A fitted model's guesses for real and hypothetical materials (not first-principles results).

crystal	symmetry	system	functional	remark	result
Al$_{3}$W$_{8}$	C2/m	-	ML-r²SCAN	-	ν 0.28
Ag$_{2}$Ga$_{2}$Pr	I4/mmm	-	ML-r²SCAN	-	(ρλ)_max (worst transport axis) 14 ×10⁻¹⁶ Ω m²
YSc3V2P2O16	Cm	-	ML-r²SCAN	-	crystallographic density D$_{x}$ 3.6 g/cm^3
Pd2AuSn4	C2/m	-	ML-r²SCAN	-	lowest plasmon energy 14 eV
Sr4TeSe2S	I-42m	(111) surface	ML-r2SCAN+rVV10	-	isotropic surface stress f (tensile positive) 0.2 N/m
amorphous Hf–B–O (29.1 at.% Hf, 5.1 at.% B and 65.8 at.% O)	-	-	ML-r2SCAN with HSE06's shift	a learned potential made the glass; this method failed a lab check	refractive index (633 nm) 2.04
Li$_{4}$O$_{9}$Re$_{2}$	P4/ncc	-	ML-r²SCAN	-	maximum local moment m$_{max}$ 0.5 Bohr magnetons
AlBaO$_{5}$P	P3$_{1}$21	temp. 300 K	ML-r²SCAN	-	phonon thermal conductivity 2.0 W/mK
Ga$_{5}$In$_{3}$O$_{12}$	Ia-3d	-	ML-HSE	-	estimated minimum vertical gap between the valence and conduction bands 3.4 eV
As$_{3}$FeNTi$_{5}$	I-4m2	neutral arsenic vacancy	ML-r²SCAN	-	vacancy-induced change in total magnetic moment 0.01 Bohr magnetons
HfPdSn	F-43m	-	ML-r²SCAN	-	bulk modulus under hydrostatic loading 137 GPa
C$_{6}$H$_{6}$AgFeSe$_{4}$	P2$_{1}$/c	-	ML-r2SCAN+rVV10 shifted to the HSE06 gap	-	direct-transition absorption coefficient α(589 nm) 4 per μm
TiNb$_{2}$O$_{7}$ (titanium niobate)	P-1	-	ML-r2SCAN shifted to the HSE06 gap	-	energy at which direct absorption first reaches 10 per micrometre 4.5 eV
Al$_{2}$MgPbS$_{12}$Sr$_{7}$	R3m	-	ML-DD-r2SCANH with spin-orbit coupling	-	bandgap difference (lowest direct − fundamental, DD-r2SCANH) 0.10 eV
Al$_{2}$GaSr$_{3}$	P4/mmm	-	ML-r²SCAN	-	stiffness matrix element C$_{44}$ 36 GPa
HfTaZn$_{11}$	C2/m	-	ML-r²SCAN	-	interband contribution to ε$_{2}$ at 1 eV 37